# Estimates from a network trained on simulations

ML-r²SCAN+rVV10 run on TiS2/GeSe monolayer finished: rigid work of separation = 0.38 J m⁻²
ML-r²SCAN+rVV10 run on Zn (10-10)/HfS2 monolayer finished: rigid work of separation = 0.43 J m⁻²
ML-r²SCAN+rVV10 run on TiS2/SnS monolayer finished: rigid work of separation = 0.40 J m⁻²
ML-r²SCAN+rVV10 run on Cu (110)/ZrNCl monolayer finished: rigid work of separation = 0.51 J m⁻²
ML-r²SCAN+rVV10 run on Ta (111)/WSSe monolayer (S side down) finished: rigid work of separation = 2.24 J m⁻²
ML-r²SCAN+rVV10 run on Ir (100)/WSSe monolayer (S side down) finished: rigid work of separation = 1.65 J m⁻²
ML-r²SCAN+rVV10 run on monolayer SnSe2 on Ru(10-10) finished: rigid work of separation = 6.08 J m⁻²
ML-r²SCAN+rVV10 run on TiS2/WSSe monolayer (S side down) finished: rigid work of separation = 0.29 J m⁻²
ML-r²SCAN+rVV10 run on monolayer PtTe2 on Ti(11-20) finished: rigid work of separation = 4.01 J m⁻²
ML-r²SCAN+rVV10 run on HfSiS/Bi2Te3 monolayer finished: rigid work of separation = 0.30 J m⁻²
ML-r²SCAN+rVV10 run on monolayer α-In2Se3 (tetrahedral In down) on TaSe2 finished: rigid work of separation = 0.24 J m⁻²
ML-r²SCAN+rVV10 run on monolayer PdSe2 on Al(111) finished: rigid work of separation = 2.28 J m⁻²
ML-r²SCAN+rVV10 run on Ru (10-10)/WSi2N4 monolayer finished: rigid work of separation = 0.61 J m⁻²
ML-r²SCAN+rVV10 run on Al (111)/BiOBr monolayer finished: rigid work of separation = 0.29 J m⁻²
ML-r²SCAN+rVV10 run on monolayer HfS2 on Au(110) finished: rigid work of separation = 0.72 J m⁻²
ML-r²SCAN+rVV10 run on RhTe2/GeS monolayer finished: rigid work of separation = 0.35 J m⁻²